Properties predicted by machine learning for known or invented materials (not first-principles results)

formula	symmetry	case	method	remark	result
LaMnTeO6	C2/c	-	ML-HSE06	-	estimated band gap 2.90 eV
Np2 O6 Pb6 Rb2 Se6 Sr1	C2/m	-	ML-HSE06	-	estimated band gap 1.59 eV
CdAlBO4	I-4	Al on B's site	ML-r²SCAN with HSE06 band edges	further charges may be stable	ε(0/−) − E$_v$ 5.36 eV
Ba1 N2 Zr1	P2$_1$/c	-	ML-HSE06	-	ε$_{inf}$ 5.90